| compound | symmetry | functional | remark | result |
|---|---|---|---|---|
| (310) InPd$_2$Te surface | P4/mmm, No. 123 | ML-LDA | - | surface energy 0.66 J/m² |
| Br$_{10}$Ca$_3$Fr$_4$ | I4/mmm, No. 139 | ML-HSE06 | - | estimated band gap 5.43 eV |
| SiV$_4$ | Pmmm, No. 47 | ML-r2SCAN | - | bulk modulus 193 GPa |
| Ba$_3$Cl$_2$In$_2$O$_5$ | I4/mmm, No. 139 | ML-r2SCAN | - | electronic permittivity 3.83 |
| Al2Te6Pb4O23 | P21/c | ML-HSE06 | - | electronic permittivity 4.39 |
| a-Ga$_{0.7}$Pr$_{0.3}$O$_{1.5}$/GaN stack | - | ML-r²SCAN with hybrid band edges | a learned potential made the glass; this method failed a lab check; 4f levels left out | electron barrier 0.86 eV |
| MgS$_{1-x}$Se$_x$ (x = 0.0625)/In$_{0.25}$Ga$_{0.75}$As$_{0.75}$P$_{0.25}$ heterojunction, coherently strained to (110)-oriented InP | - | ML-HSE06+SOC | this method failed a lab check | hole barrier from the first layer into the second -2.13 eV |
| Li2UGeO6 | P42/m | ML-r2SCAN | - | hole mass 4.8 m_e |